# Approximate values from a learned model for known or invented materials (not simulated directly)

Calculations on a neutral Al monovacancy in YRuAl4Ge2 (R-3m) (Al-rich limit) with ML-r²SCAN yield a defect formation enthalpy ΔH_f of 1.8 eV.
Calculations on a neutral Zr monovacancy in Zr9Se2 (I41/amd) (Zr-rich limit) with ML-r²SCAN yield a defect formation enthalpy ΔH_f of 1.6 eV.